| Compound | Symmetry | System | Functional | Remark | Result |
|---|---|---|---|---|---|
| NaW5ReAsTe7 | P1 | (101) surface | an ML model of the study of adsorption in HSE06 (starting from r²SCAN's structures) | - | COOH adsorption energy (HSE06) -1.11 eV |
| Cu2CaSnS4(010) surface | #31 | - | ML-DFT (r2SCAN) | - | VBM depth below vacuum 5.27 eV |
| Ca9Ge2BiPd5Au2 | #55 | - | ML-DFT (r2SCAN) | - | modulus of rigidity (G) 25.8 GPa |
| AgAsO2(01-12) surface | #148 | - | ML-r²SCAN+rVV10 | - | VBM depth below vacuum 5.46 eV |
| V3Ge deposited on AlN(10-10) | - | - | ML-r²SCAN with HSE06 band edges | this method failed a lab check | n-SBH 2.46 eV |
| Si5Ni7 | #5 | - | ML-DFT (r2SCAN) | - | resistivity ρ at 300 K 36.3 uOhm cm |
| orthorhombic Zn2SnO4(010) [spinel (110)] on top of orthorhombic Si2N2O(110) | - | - | ML-r²SCAN+rVV10 with HSE06 band edges | - | valence band offset (Zn2SnO4 relative to Si2N2O) -0.04 eV |
| ZnSe–Hg0.0625Zn0.9375S0.4375Se0.375Te0.1875 heterointerface, pseudomorphic on GaAs(110) | - | - | ML-HSE06 with spin–orbit coupling | this method failed a lab check | valence band offset (ZnSe relative to Hg0.0625Zn0.9375S0.4375Se0.375Te0.1875) -0.20 eV |
| RuTi3 | #225 | - | ML-r²SCAN, quasi-harmonic to first order | - | mean linear thermal expansion coefficient at 300 K from r2SCAN 7.8 ×10⁻⁶ K⁻¹ |
| Zn9Y2O12 | #164 | - | ML-r²SCAN+rVV10 | - | K0 139 GPa |
| ScCoRuSi2 | I-4m2 | (100) surface | ML-DFT (r2SCAN) | - | electron work function 4.39 eV |
| VSi2(0001) covered by Cd(0001) | - | - | ML-r²SCAN+rVV10 | this method failed a lab check | work of interfacial separation per unit area 1.50 J/m² |
| MgGeSI6 | P21 | - | ML-hybrid DFT (HSE06) | - | estimated band gap Eg 2.25 eV |
| AgRh3B | #221 | - | ML-DFT (PBEsol) | - | modulus of rigidity (G) 84 GPa |
| melt-quenched amorphous Co0.83Ga0.03P0.14 | - | - | ML-DFT (r2SCAN) | a learned potential made the glass | formation energy relative to the pure elements -0.04 eV per atom |
| Hf2Rh5Au | #55 | neutral gold vacancy, Au-rich | ML-DFT (r2SCAN) | - | energy of formation 2.35 eV |